## Pb(111)/MoSi$_{2}$(110) stack
ML-r2SCAN+rVV10 results
remark: this method failed a lab check
reversible work per unit area to separate the interface into two free surfaces: 1.45 J m⁻²

## Mo(110) on TaN-ended TaN(10−11) (tungsten carbide structure)
ML-r2SCAN+rVV10 results
remark: this method failed a lab check
reversible work per unit area to separate the interface into two free surfaces: 4.21 J m⁻²

## Ni(111)/TiC(001) stack
ML-r2SCAN+rVV10 results
remark: this method failed a lab check
reversible work per unit area to separate the interface into two free surfaces: 3.44 J m⁻²

## Pd(111)/B-terminated VB$_{2}$(0001) stack
ML-r2SCAN+rVV10 results
remark: this method failed a lab check
reversible work per unit area to separate the interface into two free surfaces: 3.99 J m⁻²

## Pb(111)/diamond-structured C(001) stack
ML-r2SCAN+rVV10 results
remark: this method failed a lab check
reversible work per unit area to separate the interface into two free surfaces: 1.68 J m⁻²

## CuAu(101)/NiSi(111) stack
ML-r2SCAN+rVV10 results
remark: this method failed a lab check
reversible work per unit area to separate the interface into two free surfaces: 2.65 J m⁻²

## Pt3Sn(111) on ZrC(001) (rock salt structure)
ML-r2SCAN+rVV10 results
remark: this method failed a lab check
reversible work per unit area to separate the interface into two free surfaces: 2.67 J m⁻²

## Ir(001)/RuSi(110) stack
ML-r2SCAN+rVV10 results
remark: this method failed a lab check
reversible work per unit area to separate the interface into two free surfaces: 5.09 J m⁻²

## Tl(0001)/WO$_{2}$(111) stack
ML-r2SCAN+rVV10 results
remark: this method failed a lab check
reversible work per unit area to separate the interface into two free surfaces: 0.85 J m⁻²

## Ir(001)/TaC(001) stack
ML-r2SCAN+rVV10 results
remark: this method failed a lab check
reversible work per unit area to separate the interface into two free surfaces: 4.20 J m⁻²

## Ag(111)/NiSi$_{2}$(110) stack
ML-r2SCAN+rVV10 results
remark: this method failed a lab check
reversible work per unit area to separate the interface into two free surfaces: 2.06 J m⁻²

## Cu(001)/Mo-terminated Mo$_{2}$B(001) stack
ML-r2SCAN+rVV10 results
remark: this method failed a lab check
reversible work per unit area to separate the interface into two free surfaces: 4.14 J m⁻²

## In(101)/ReO$_{3}$(110) stack
ML-r2SCAN+rVV10 results
remark: this method failed a lab check
reversible work per unit area to separate the interface into two free surfaces: 0.74 J m⁻²

## Pd(001) on Zr-ended ZrB2(0001) (aluminium diboride structure)
ML-r2SCAN+rVV10 results
remark: this method failed a lab check
reversible work per unit area to separate the interface into two free surfaces: 5.61 J m⁻²

## Pt$_{3}$Sn(111)/Ti-terminated Ti$_{5}$Si$_{3}$(10$\bar{1}$1) stack
ML-r2SCAN+rVV10 results
remark: this method failed a lab check
reversible work per unit area to separate the interface into two free surfaces: 4.19 J m⁻²

## Pd(111)/CoSi(110) stack
ML-r2SCAN+rVV10 results
remark: this method failed a lab check
reversible work per unit area to separate the interface into two free surfaces: 3.85 J m⁻²

## Ta(110)/LiF(110) stack
ML-r2SCAN+rVV10 results
remark: this method failed a lab check
reversible work per unit area to separate the interface into two free surfaces: 0.75 J m⁻²

## Ni(111) on TiSi(001) (FeB structure)
ML-r2SCAN+rVV10 results
remark: this method failed a lab check
reversible work per unit area to separate the interface into two free surfaces: 4.03 J m⁻²

## K(110)/Sr-terminated SrVO$_{3}$(001) stack
ML-r2SCAN+rVV10 results
remark: this method failed a lab check
reversible work per unit area to separate the interface into two free surfaces: 0.45 J m⁻²

## Pd(001)/β-silicon nitride-structured Si$_{3}$N$_{4}$(0001) stack
ML-r2SCAN+rVV10 results
remark: this method failed a lab check
reversible work per unit area to separate the interface into two free surfaces: 2.31 J m⁻²

## Os(0001)/B-terminated VB$_{2}$(0001) stack
ML-r2SCAN+rVV10 results
remark: this method failed a lab check
reversible work per unit area to separate the interface into two free surfaces: 4.75 J m⁻²

## Pb(111)/Pd$_{2}$Si(11$\bar{2}$1) stack
ML-r2SCAN+rVV10 results
remark: this method failed a lab check
reversible work per unit area to separate the interface into two free surfaces: 1.60 J m⁻²

## AgMg(110)/LiGaO$_{2}$(100) stack
ML-r2SCAN+rVV10 results
remark: this method failed a lab check
reversible work per unit area to separate the interface into two free surfaces: 1.78 J m⁻²

## Mo(110)/TaN-terminated ε-TaN-structured TaN(0001) stack
ML-r2SCAN+rVV10 results
remark: this method failed a lab check
reversible work per unit area to separate the interface into two free surfaces: 3.95 J m⁻²